# Estimates from a network trained on simulations (not calculations)

With ML-r2SCAN, we obtain for Cu2HgGeTe2S2 (C2) a static dielectric constant of 19.3. With ML-r2SCAN, we obtain for BaV2TeO9 (P21) a static dielectric constant of 14.3. Calculations on Ba2ZnWO6 (P2_1/c) with ML-r2SCAN yield a static dielectric constant of 30.4. With ML-r2SCAN+U and HSE06, we obtain for BaScF6 (P-1) a static dielectric constant of 12.2. Calculations on Zn2Mn3O8 (P6_3mc) with ML-r2SCAN+U and HSE06 yield a static dielectric constant of 13.7. With ML-r2SCAN and PBEsol+U, we obtain for BaCu6Ge2S8 (Pbcm) a static dielectric constant of 13.2. With ML-r2SCAN, we obtain for BaCrO4 (I4_1/a) a static dielectric constant of 10.2. With ML-HSEsol, we obtain for Sr2AlGeP (P21/m) a static dielectric constant of 19.4. Calculations on La3Mo14O30 (C2) with ML-r2SCAN+U and HSE06 yield a static dielectric constant of 17.9. With ML-r2SCAN, we obtain for CdTiO3 (R3c) a static dielectric constant of 40.9. With ML-r2SCAN and HSE06, we obtain for KPa2O5F (P4/mmm) a static dielectric constant of 19.6. With ML-r2SCAN, we obtain for Sr2Sc2GaCuS7 (Cm) a static dielectric constant of 15.6. With ML-HSEsol, we obtain for LiMgBeAl2PTe4 (P2_1) a static dielectric constant of 8.3. Calculations on CoAs2S6 (P-31m) with ML-r2SCAN+U, with HSE06's ε∞ yield a static dielectric constant of 19.1. Calculations on Cs2SiTeSeS (P-1) with ML-r2SCAN yield a static dielectric constant of 6.7. With ML-r2SCAN, we obtain for BeF2 (Pnma) a static dielectric constant of 3.86.